Surrogate-model predictions

{"compound": "C", "space_group": "Fd-3m", "system": "La migration by the vacancy mechanism, diamond-cubic, on C's site, paired with a vacancy of C, charge +1", "method": "ML-predicted HSE06", "migration barrier [eV]": 9.98}
{"compound": "Si", "system": "nickel hopping between interstitial positions, charge state +1", "method": "estimated r2SCAN", "migration barrier [eV]": 0.18}
{"compound": "zinc telluride ZnTe", "system": "tungsten hopping between interstitial positions, charge state +2", "method": "surrogate r2SCAN", "migration barrier [eV]": 1.18}
{"compound": "indium phosphide InP", "system": "hydrogen hopping between interstitial positions, charge state -1", "method": "surrogate r2SCAN", "migration barrier [eV]": 1.17}
{"compound": "ZrO2", "space_group": "P21/c", "system": "Bi migration by the interstitial mechanism, monoclinic, charge +1", "method": "ML-estimated HSE06", "migration barrier [eV]": 2.02}
{"compound": "GeO2", "space_group": "P3121", "system": "Sb migration by the interstitial mechanism, α-quartz, charge -1", "method": "estimated r2SCAN", "migration barrier [eV]": 1.17}
{"compound": "tetragonal tin oxide SnO2", "space_group": "#136", "system": "iron hopping between interstitial positions, rutile, charge state +3", "method": "ML-estimated HSE06", "migration barrier [eV]": 0.52}
{"compound": "cubic zinc sulfide ZnS", "space_group": "#216", "system": "hafnium hopping between interstitial positions, zinc-blende, charge state +2", "method": "ML-estimated r2SCAN", "migration barrier [eV]": 1.41}
{"compound": "rhombohedral lanthanum aluminum oxide LaAlO3", "space_group": "#167", "system": "cobalt hopping between interstitial positions, rhombohedral, charge state +2", "method": "ML-r2SCAN", "migration barrier [eV]": 2.32}
{"compound": "ZnSe", "space_group": "F-43m", "system": "Mn migration by the interstitial mechanism, zinc-blende, charge +2", "method": "ML-r2SCAN", "migration barrier [eV]": 0.58}
{"compound": "tetragonal indium gallium arsenide InGaAs2", "space_group": "#115", "system": "lithium hopping between interstitial positions, ordered zinc-blende, charge state +1", "method": "estimated r2SCAN", "migration barrier [eV]": 0.48}
{"compound": "tetragonal strontium titanium oxide SrTiO3", "space_group": "#140", "system": "nickel hopping between interstitial positions, tetragonal, charge state +4", "method": "ML-predicted r2SCAN", "migration barrier [eV]": 2.14}
{"compound": "orthorhombic yttrium fluoride YF3", "space_group": "#62", "system": "antimony hopping between interstitial positions, orthorhombic, charge state -1", "method": "surrogate r2SCAN", "migration barrier [eV]": 0.68}
{"compound": "Cu", "system": "V_Cu-mediated Na_Cu diffusion", "method": "estimated r2SCAN", "migration barrier [eV]": 1.04}
{"compound": "hexagonal Co", "space_group": "#194", "system": "nitrogen hopping between interstitial positions, hcp", "method": "ML-r2SCAN", "migration barrier [eV]": 1.17}
{"compound": "hexagonal Si3N4", "space_group": "#176", "system": "germanium hopping between interstitial positions, β-phase, charge state -2", "method": "surrogate r2SCAN", "migration barrier [eV]": 0.36}